Estimated by a model fitted to DFT

Calculations on a film of Pm-3m YMg(110) on Fm-3m scandium dodecaboride (110) with ML-estimated r2SCAN+rVV10 yield a work of separation of 4.28 J/m².
Calculations on Cmcm ZrSi2(021) on I4/mmm Pt2Si(100) with ML-estimated r2SCAN+rVV10 yield a work of separation of 3.01 J/m².
With ML-estimated r2SCAN+rVV10, we obtain for a film of Fm-3m aluminum(111) on Cmcm titanium disilicide (010) a work of separation of 2.93 J/m².
Calculations on I4/m Ta4N5(100) on Fm-3m Tl2PtCl6(100) with ML-estimated r2SCAN+rVV10 (remark: this method failed a lab check: work of separation) yield a work of separation of 1.61 J/m².
Calculations on a film of Fm-3m zirconium nitride (100) on I4/mcm Ir3Si(101) with ML-estimated r2SCAN+rVV10 yield a work of separation of 3.39 J/m².
Calculations on a film of Fm-3m zirconium carbide (100) on Pnma molybdenum trioxide (100) with ML-estimated r2SCAN+rVV10 (remark: this method failed a lab check: work of separation) yield a work of separation of 1.03 J/m².
Calculations on a cerium(111) coating on CoO-terminated PtCoO2(01−11) with ML-estimated r2SCAN+rVV10 (remark: this method has passed no lab check, and failed one on pairs that react) yield a work of separation of 4.05 J/m².
With ML-estimated r2SCAN+rVV10, we obtain for P63/mmc InSe(0001) on P-3m1 Ac2O3(0001) a work of separation of 0.82 J/m².
Calculations on a film of Pm-3m TmIn3(100) on Fm-3m magnesium germanide (110) with ML-estimated r2SCAN+rVV10 (remark: this method failed a lab check: work of separation) yield a work of separation of 1.49 J/m².
Calculations on a film of Pm-3m BaMoO3(100) on Cmcm indium(I) iodide (111) with ML-estimated r2SCAN+rVV10 (remark: this method failed a lab check: work of separation) yield a work of separation of 0.77 J/m².
With ML-estimated r2SCAN+rVV10, we obtain for Pm-3m HoHg(111) on P-31c Ti3O(0001) a work of separation of 3.16 J/m².
With ML-estimated r2SCAN+rVV10, we obtain for a film of Fm-3m lithium telluride (110) on Pmn2_1 silver thiophosphate (100) a work of separation of 0.69 J/m².
Calculations on a film of I4/mmm NbGa3(101) on Pm-3m PrCd(111) with ML-estimated r2SCAN+rVV10 yield a work of separation of 2.69 J/m².
Calculations on a film of P4_2/mnm iridium oxide (110) on F-43m DyNiSb(100) with ML-estimated r2SCAN+rVV10 (remark: this method failed a lab check: work of separation) yield a work of separation of 3.37 J/m².
Calculations on a film of P4_12_12 silica(101) on R-3m MgAl2Se4(0001) with ML-estimated r2SCAN+rVV10 yield a work of separation of 1.03 J/m².
With ML-estimated r2SCAN+rVV10, we obtain for Fd-3m YPt2(100) on P6/mmm NbB2(0001) a work of separation of 4.36 J/m².
Calculations on a sodium(110) coating on yttrium orthosilicate (001) with ML-estimated r2SCAN+rVV10 (remark: this method failed a lab check: a work of adhesion's change between two substrates) yield a work of separation of 0.72 J/m².
Calculations on P-3m1 La2O3(0001) on I4/mmm Sr4P2O(110) with ML-estimated r2SCAN+rVV10 yield a work of separation of 0.55 J/m².
With ML-estimated r2SCAN+rVV10, we obtain for a film of R-3m LiRhO2(0001) on P6_3mc gallium nitride (10-10) a work of separation of 1.54 J/m².
Calculations on a film of P4_2/mnm dititanium nitride (110) on P4_2/mnm magnesium fluoride (100) with ML-estimated r2SCAN+rVV10 (remark: this method failed a lab check: work of separation) yield a work of separation of 1.14 J/m².
Calculations on a film of Pnma lanthanum rhodate (100) on Pnma tin sesquisulfide (101) with ML-estimated r2SCAN+rVV10 yield a work of separation of 0.86 J/m².
Calculations on a vanadium(110) coating on Ta-terminated tungsten carbide-structured tantalum nitride (10−12) with ML-estimated r2SCAN+rVV10 (remark: this method has passed no lab check, and failed one on pairs that react) yield a work of separation of 4.3 J/m².
Calculations on a film of Fm-3m copper(111) on I4_1/amd yttrium disilicide (101) with ML-estimated r2SCAN+rVV10 yield a work of separation of 2.4 J/m².
With ML-estimated r2SCAN+rVV10, we obtain for Fm-3m ScSb(100) on Pbcm CaNb2O4(100) (remark: this method failed a lab check: work of separation) a work of separation of 1.19 J/m².
Calculations on a film of I4/mcm Mo5Ge3(100) on I4/mmm hafnium dihydride (112) with ML-estimated r2SCAN+rVV10 yield a work of separation of 2.31 J/m².
With ML-estimated r2SCAN+rVV10, we obtain for a film of Aem2 Ta3S2(010) on Cmcm V2B3(010) a work of separation of 1.9 J/m².
With ML-estimated r2SCAN+rVV10, we obtain for a film of P4/mmm TaRu(111) on Fm-3m zirconia(111) (remark: this method failed a lab check: work of separation) a work of separation of 1.86 J/m².
With ML-estimated r2SCAN+rVV10, we obtain for P21/m Ir4Si5(001) on Fm-3m PtIn2(111) a work of separation of 2.01 J/m².
With ML-estimated r2SCAN+rVV10, we obtain for Cmce Ba2PdF6(100) on I-43m Li3NbO4(100) a work of separation of 0.69 J/m².
Calculations on P6/mmm ScB2(11-20) on P63/mmc PtSn(10-10) with ML-estimated r2SCAN+rVV10 yield a work of separation of 2.79 J/m².
With ML-estimated r2SCAN+rVV10, we obtain for a film of Pm-3m AuZn(111) on R-3m antimony(0001) a work of separation of 1.07 J/m².
With ML-estimated r2SCAN+rVV10, we obtain for a film of Pnma magnesium orthosilicate (010) on R-3c aluminum fluoride (01-12) a work of separation of 2.04 J/m².